compound & symmetry & method & bulk modulus [GPa] \\
\hline
Ca₂V₂O₇ & #2 & ML-DFT-r2SCAN & 78 \\
Hf₃Ti₂₅Mo₂N₁₅O₁₀ & #6 & ML-DFT-r2SCAN & 240 \\